crystal, method, interface energy [J/m2]
AuPb2 on Ge(001), ML-r2SCAN, 0.62
AlP(001)/Nb3Pt interface, ML-r2SCAN, 0.87